Estimated by a model fitted to DFT

estimated r2SCAN gives Ni(i)(+1) in HfO2 (polar orthorhombic) a migration enthalpy of 1.71 eV.